Estimates from a network trained on simulations for real and hypothetical materials (not simulated directly):

ML-DFT-r2SCAN run on a-Al-Si-Mg-O (cation ratio Al:Si:Mg = 79:14:7) (remark: a learned potential made the glass) finished: estimated electronic band gap taking tail states into account = 4.16 eV
ML-r2SCAN with HSE06's shift run on a-Se-Ga-Ge (32 at.% Ga and 32 at.% Ge, balance Se) (remark: a learned potential made the glass; this method failed a lab check) finished: estimated Tauc band gap = 0.92 eV